Estimated by a model fitted to DFT

Formula	Symmetry	Case	Theory	Result
bixbyite In2O3	-	Cl occupying one O site paired with Zr on the In sublattice at nearest-neighbour distance	ML-predicted HSE06	binding energy (Fermi level at the conduction band's bottom) -0.59 eV
C	Fd-3m	Ca_C–V_C pair carrying total charge -2, diamond-cubic	ML-r2SCAN	energy barrier for diffusion (excluding formation) 8.32 eV
SnO	P4/nmm	Si(i), q = +2, tetragonal	ML-predicted r2SCAN	migration barrier 1.03 eV
GaP	F-43m	B migration by the interstitial mechanism, zinc-blende, charge +3	ML-r2SCAN	migration barrier 1.03 eV